Estimated by a model fitted to DFT

N hopping between interstitial positions in β-Ga2O3 (space group C2/m, #12) (q = -3) was studied in ML-estimated r²SCAN, where its migration barrier equals 1.45 eV.

The Sc_Al-C_O complex in α-Al2O3 was studied in ML-predicted HSE06, where its pairing energy (isolated defects minus complex) for Fermi level in the middle of the gap equals 0.21 eV.

Substitutional vanadium on the C site paired with substitutional Se on the Si site in β-SiC was studied in ML-predicted HSE06, where its pairing energy (isolated defects minus complex) for (Se_Si–vanadium_C)•• formed from Se_Si• + vanadium_C• equals 0.79 eV.

Within ML-HSE06, the Y_Hf-As_O complex in orthorhombic HfO2 (space group Pca2_1, #29) is found to have a pairing energy (isolated defects minus complex) for neutral pair from neutral constituents of 2.26 eV.

Mn hopping between interstitial positions in tetragonal ZrO2 (space group P4_2/nmc, #137) (q = +1) was studied in ML-r²SCAN, where its migration barrier equals 1.83 eV.

Within ML-predicted HSE06, the Cr_i-Y_Hf complex in monoclinic ordered Hf0.5Zr0.5O2 (space group Pc, #7) (modeled as an ordered alloy) is found to have a pairing energy (isolated defects minus complex) for (Y_Hf–Cr_i)• formed from Y_Hf′ + Cr_i•• of 0.53 eV.

Within ML-predicted HSE06, Ag on Si's site next to Ti on Si's site in diamond cubic Si (space group Fd-3m) is found to have a pairing energy (isolated defects minus complex) for (Ag_Si–Ti_Si)′ formed from Ag_Si′ + Ti_Si× of 0.8 eV.

As on Si's site next to interstitial K in alpha-quartz SiO2 (space group P3221) was studied in ML-predicted HSE06 (remark: shallow levels aren't counted), where its transition level ε(0/-2) measured from the VBM equals 7.1 eV.